Machine-learning estimates, not calculations

surrogate r2SCAN+rVV10 run on Fm-3m SrS(100) on F-43m CdS(100) finished: interface separation energy = 0.81 J/m2
surrogate r2SCAN+rVV10 run on CsCl-type ThTe(100)/rhombohedral RbErS2(10-11) stack (remark: this method failed a lab check: work of separation) finished: interface separation energy = 1.35 J/m2
surrogate r2SCAN+rVV10 run on hcp Lu(10-11)/hexagonal MgB2(0001) stack finished: interface separation energy = 5.25 J/m2
surrogate r2SCAN+rVV10 run on P-31m Ta2N(10-10) on Pm-3n Nb3Pt(110) finished: interface separation energy = 4.5 J/m2
surrogate r2SCAN+rVV10 run on cubic Fe(100)/rhombohedral Ni3Se2(11-20) stack finished: interface separation energy = 3.47 J/m2
surrogate r2SCAN+rVV10 run on cubic Ba3SnO(111)/trigonal CaCd2P2(0001) stack (remark: this method failed a lab check: work of separation) finished: interface separation energy = 1.39 J/m2
surrogate r2SCAN+rVV10 run on Pm-3m NiAl(110) on Fm-3m TbTe(100) finished: interface separation energy = 1.32 J/m2
surrogate r2SCAN+rVV10 run on monoclinic BiVO4(010)/tetragonal SrO2(001) stack finished: interface separation energy = 0.79 J/m2